To the reader: each result here is what a machine-learned model estimates the named functional would give, not a calculation or measurement. Some random noise has been added.

The interfacial segregation energy for Sn on a host lattice site in the interfacial region of Pt/Si(110) (remark: an idealized interface), according to estimated r2SCAN, is -0.64 eV.
Method: estimated r2SCAN; property: solute segregation energy (energy with the dopant at its preferred interface site less that with it in the semiconductor); structure: an interface between Pt2Si and Si(110) containing interstitial Fe (remark: an idealized interface); value: about -1.68 eV.
The estimated r2SCAN bulk-to-interface segregation energy for a single Ag interstitial at the interface that Si(111) forms with Ir (fcc) (remark: an idealized interface) is about -2.1 eV.
The predicted segregation energy (negative when the best interface site is more stable than a site inside the semiconductor) for Zn substituting for Ge in the interfacial region of Li/Ge(001) (remark: an idealized interface), using estimated r2SCAN, is -1.6 eV.
The best-site segregation energy (interface minus semiconductor interior) for a single In atom replacing Si at the junction of Ni3Ge and Si(001) (remark: an idealized interface), according to estimated r2SCAN, is -1.63 eV.
Applied to the Mn interstitial at the interface that Si(111) forms with RhSn2 (remark: an idealized interface), estimated r2SCAN gives the bulk-to-interface segregation energy as -1.18 eV.
With estimated r2SCAN, the dopant segregation energy for one Au atom in an interstitial position at the interface between YSi and SiGe(001) (remark: an idealized interface) is about -2.8 eV.
According to estimated r2SCAN, the segregation energy per dopant atom for an interface between RhSi and Ge(001) containing the Zr_i defect (remark: an idealized interface) equals -3.14 eV.
For the Cr interstitial at the junction of Mg and Si(111) (remark: an idealized interface), the bulk-to-interface transfer energy (dopant energy at the best interface site minus that in the semiconductor) at the estimated r2SCAN level of theory is -0.91 eV.
Next is C substituting for Si placed at the ScSi (CrB type)-on-SiGe(001) interface (remark: an idealized interface), where estimated r2SCAN puts the segregation energy (final minus initial energy as the dopant leaves the semiconductor interior for the best interface site) at -1.3 eV.
According to estimated r2SCAN, the interfacial segregation energy (energy at the preferred interface site, taking the semiconductor interior as zero) for a single Hf interstitial in the interfacial region of Y3Ge5/Si(111) (remark: an idealized interface) equals about -0.2 eV.
Applied to a single vanadium interstitial placed at the Ti2Pd-on-Ge(111) interface (remark: an idealized interface), estimated r2SCAN gives the segregation energy (minimum dopant energy over interface sites minus its energy within the semiconductor) as about -2.4 eV.
[estimated r2SCAN] The segregation energy (final minus initial energy as the dopant leaves the semiconductor interior for the best interface site) for a substitutional As atom at the plane of contact between Pd2Ge and Ge(111) (remark: an idealized interface) is about -1.0 eV.
Estimated r2SCAN | TiSe on Si(001) with the S_i defect at the interface (remark: an idealized interface) | segregation energy (energy change on moving the dopant from inside the semiconductor to its most stable interface site) | -5.0 eV
Modelling P on the Si sublattice at the junction of TiNi2Ga and Si(001) (remark: an idealized interface) with estimated r2SCAN, one finds that the segregation energy per dopant atom is -0.69 eV.
The estimated r2SCAN value of the interface segregation energy (referenced to the dopant inside the semiconductor, negative if the best interface site attracts it) for As on the Si sublattice at the interface of SiGe(110) with an overlayer of Hf5Si3 (remark: an idealized interface) is about -0.8 eV.
Within estimated r2SCAN, the segregation energy for the Al_Si substitutional defect in the interfacial region of Cu/Si(001) (remark: an idealized interface) comes to -1.6 eV.
Applied to a substitutional P atom at the interface between Tl (hcp) and Ge(110) (remark: an idealized interface), estimated r2SCAN gives the segregation energy per atom (most stable interface position minus a position inside the semiconductor) as about -1.32 eV.
